Predictions of a model fitted to DFT

* La6CuIrRhN [C2]: ML-r²SCAN μ_0M_s 0.03 T
* EuScO3 [Pnma]: ML-r²SCAN elastic modulus c44 90 GPa
* VRu5Ga4 [P4/mmm]: ML-r²SCAN avg. Im ε_inter for λ from 800 to 2500 nm 24
* hafnium digermanide on top of 4H-SiC (0001): ML-r²SCAN with HSE06 band edges (remark: this method failed a lab check) EF − Ev at the interface 2.0 eV
* La3Au2Al4 [C2/m]: ML-r²SCAN ρλ product along the best axis 20 ×10⁻¹⁶ Ω m²
* ScAlN2 [Pmc21], Si_Al defect, in the growth that favours it most: ML-r²SCAN with HSE06 band edges (remark: further charges may be stable) formation energy E_f of the defect with charge -1 for a Fermi level at the top of the valence band 5.2 eV
* MgAl3 [I4/mmm], Vac_Al^× defect, Al-rich: ML-r²SCAN change in total magnetic moment 0.0 μB
* La2Rh3Al4Ge [P-4m2]: ML-r²SCAN abs. cross section per particle volume (small sphere in water, 700–1350 nm) 5.6 μm²/μm³
* Mg3CrN4 [Pmn21]: ML-r²SCAN highest polar longitudinal optical phonon frequency 911 1/cm
* PbIrAs3 [Pnma]: ML-r²SCAN ρ 10 g/cm³
* Ca4Au3Ge [R-3m]: ML-r²SCAN spectral position of the reflectivity minimum 438 nm
* HfCuIn6 [P4/mmm]: ML-r²SCAN abs. cross section per particle volume (small sphere in water, 400–700 nm) 9 μm²/μm³